ML-r2SCAN+rVV10 gives the (110) surface of Pb2ZnO2I2 (C2/m) a surface energy γ of 0.34 J m-2.